Surrogate-model predictions

WC(10-11)/tetragonal GeO2(100) stack
functional: ML-predicted r²SCAN+rVV10
remark: this method failed a lab check: work of separation
ideal work of separation (W_sep): 2.76 J m-2

Ag(100)/LuNiSb(100) stack
functional: ML-predicted r²SCAN+rVV10
remark: this method failed a lab check: work of separation
ideal work of separation (W_sep): 1.81 J m-2

Fm-3m VH2(111) on Pm-3m AuZn(111)
functional: ML-predicted r²SCAN+rVV10
ideal work of separation (W_sep): 1.71 J m-2

HfSi2(010)/Pd4S(001) stack
functional: ML-predicted r²SCAN+rVV10
ideal work of separation (W_sep): 5.02 J m-2

LaMg2(111)/Co2FeAl(111) stack
functional: ML-predicted r²SCAN+rVV10
ideal work of separation (W_sep): 3.13 J m-2

I4/mmm Hf3Te2(001) on Fm-3m NiO(100)
functional: ML-predicted r²SCAN+rVV10
remark: this method failed a lab check: work of separation
ideal work of separation (W_sep): 0.69 J m-2

SrZn2P2(10-11)/CaS(100) stack
functional: ML-predicted r²SCAN+rVV10
ideal work of separation (W_sep): 0.85 J m-2

Mo(100)/Ta3B2(100) stack
functional: ML-predicted r²SCAN+rVV10
ideal work of separation (W_sep): 6.39 J m-2

LiGa(110)/TbNiSb(100) stack
functional: ML-predicted r²SCAN+rVV10
remark: this method failed a lab check: work of separation
ideal work of separation (W_sep): 1.65 J m-2

Mo(110) in contact with HfGeO4(001)
functional: ML-predicted r²SCAN+rVV10
remark: this method failed a lab check: a work of adhesion's change between two substrates
separation work: 2.42 J m-2

I4/mcm Nb5Si3(110) on C2/m SrBi2O4(100)
functional: ML-predicted r²SCAN+rVV10
remark: this method failed a lab check: work of separation
ideal work of separation (W_sep): 1.62 J m-2

I4/mcm Mo5Si3(110) on Pnma NdScO3(001)
functional: ML-predicted r²SCAN+rVV10
remark: this method failed a lab check: work of separation
ideal work of separation (W_sep): 1.88 J m-2